Estimated by a model fitted to DFT

With ML-predicted r2SCAN+rVV10, we obtain for Pm-3m Sc3InN(111) on P-3m1 MgO2H2(0001) (remark: this method failed a lab check: work of separation) a W_sep of 0.5 J/m^2.
With ML-predicted r2SCAN+rVV10, we obtain for Ru(0001)/FeB-type TiSi(110) (remark: this method has passed no lab check, and failed one on pairs that react) a W_sep of 4.3 J/m^2.